compound & symmetry & functional & Debye temperature of the mean phonon frequency [K] \\
\hline
olivine magnesium orthogermanate & - & ML-r²SCAN & 778 \\
AuCuSc2O4 & Pc & ML-r²SCAN & 603 \\
SrGeB2O6 & R-3 & ML-r²SCAN & 1042 \\
BiCsPo2 & R-3m & ML-r2SCAN+rVV10 & 127 \\
IrMnSnO6 & P312 & ML-r²SCAN & 722 \\
ZrSiTe4 & Cmc2_1 & ML-r2SCAN+rVV10 & 277 \\
La2Te3 (dilanthanum tritelluride) & P2_1/m & ML-r2SCAN+rVV10 & 183 \\
Sr6In2Cu3B8AuO4 & R3m & ML-r²SCAN & 649 \\